None of the values below was calculated or measured; each is a machine-learned estimate of what the named method would yield. Some random noise has been added.

Using ML-DFT-r2SCAN, we find that the relaxed film-substrate work of separation for V (110) on orthorhombic perovskite-structured LaInO<sub>3</sub> (100) with 4.3 atoms of O per square nanometre where the two meet (remark: not checked against measurements) is 2.48 J/m^2.
If you need the relaxed work of separation (cost per unit area of detaching the film, with the impurity on the more favourable face) for the In (101)/TiSi<sub>2</sub> (010) (C54 type) interface after the addition of a sheet density of 3.7e14 Si atoms per cm² (remark: this method has passed no lab check, and failed one on pairs that react), ML-r2SCAN+rVV10 gives about 1.3 J/m^2.
The ML-DFT-r2SCAN data give the relaxed separation work (lower of the values for leaving the impurity on the film or on the substrate) for the Mo (110)-on-TaN-terminated ε-Fe2N-structured Ta<sub>2</sub>N (10-11) interface carrying O at 0.80 monolayer coverage (remark: not checked against measurements) as 1.7 J/m^2.
The ML-DFT-r2SCAN number for the interfacial work of separation of TiAl (101) bonded to fluorite-structured CaF<sub>2</sub> (111) with 9.8 atoms of S per square nanometre in between (remark: not checked against measurements) is 0.46 J/m^2.
For Re (0001) bonded to Pb-terminated tetragonal perovskite-structured PbTiO<sub>3</sub> (100) with 13.0 atoms of Mn per square nanometre in between (remark: this method failed a lab check: a work of adhesion's change between two substrates), the work of separation (relaxed, with the impurity staying on whichever surface gives the lower energy) at the ML-r2SCAN+rVV10 level of theory is 2.4 J/m^2.
